Machine-learning estimates

Formula; Space group; Method; Interband imaginary permittivity ε″ at 1.25 eV
intermetallic SrPt2Al2; Pmma; ML-DFT-r2SCAN; 28
MnCo4Ni8; C2/m; ML-DFT-r2SCAN; 31
Sr3Ti2Pd4; C2/m; ML-DFT-r2SCAN; 23
Zr2GaSn; P21/m; ML-DFT-r2SCAN; 21
Ac9B3O2; P-3m1; ML-DFT-r2SCAN; 26
Al3Au2NiZrSc2; Amm2; ML-DFT-r2SCAN; 31
intermetallic Tm2Ir2ZnSn3; Cm; ML-DFT-r2SCAN; 22
intermetallic Lu2Ni4Zn3; C2/m; ML-DFT-r2SCAN; 31
Ag2SeS; R-3m; ML-r2SCAN+rVV10; 7
Ba2Pt2Si; Immm; ML-DFT-r2SCAN; 18
Mn5Co2Si5Ir2Pt6; P-3m1; ML-DFT-r2SCAN; 19
intermetallic Co2NiAl3; C2/m; ML-DFT-r2SCAN; 18
La5As2Ge2; Cmce; ML-DFT-r2SCAN; 15
ZrRu2IrB (zirconium ruthenium iridium boride); P4/mmm; ML-DFT-r2SCAN; 14
ordered Ba0.5Sr0.5; Imma; ML-DFT-r2SCAN; 18
Pd6Ba2SbGe; Pmn21; ML-DFT-r2SCAN; 19
Ti5Ta2Pd; Fmm2; ML-DFT-r2SCAN; 37
BaMg4Sb2 (barium magnesium antimonide); P42/mnm; ML-DFT-r2SCAN; 19
La8Si6Ni5Rh3; R-3; ML-DFT-r2SCAN; 28
CaBi6PtO16 (calcium bismuth platinum oxide); R-3; ML-DFT-r2SCAN; 3.3
TiV2B6 (titanium vanadium boride); Cmmm; ML-DFT-r2SCAN; 31
NbNi6Se2 (niobium nickel selenide); I4mm; ML-DFT-r2SCAN; 38
YCo6O8 (yttrium cobalt oxide); Fm-3m; ML-DFT-r2SCAN; 2.8
Ti4SbGe5; C2/m; ML-r2SCAN+rVV10; 30
LaYbIn4; Cmcm; ML-DFT-r2SCAN; 38
Sc12PdSb3 (scandium palladium antimonide); P4/mmm; ML-DFT-r2SCAN; 25
Sb3Ru2S2; C2/m; ML-DFT-r2SCAN; 11
NiBiSrBaO6; P4/m; ML-DFT-r2SCAN; 7
PTe3; R-3m; ML-r2SCAN+rVV10; 15
intermetallic La2Zn3Al; Fmmm; ML-DFT-r2SCAN; 27
intermetallic La2Ni2Zn; C2/c; ML-DFT-r2SCAN; 35
intermetallic La6RhPt5; Immm; ML-DFT-r2SCAN; 8